Surrogate-model predictions

Calculations on PdCoO2(0001) on ScRh3(111) with surrogate r²SCAN+rVV10 yield an interface separation energy of 5.03 J m⁻².